Approximate values from a learned model for possibly hypothetical materials (not first-principles results)

ML-r2SCAN with hybrid band edges predicts that Ta0.8Ga0.2O2.3 deposited on 3C-SiC (remark: a learned potential made the glass; this method failed a lab check) has a conduction-band offset ΔEc (insulator minus the semiconductor) of 1.39 eV.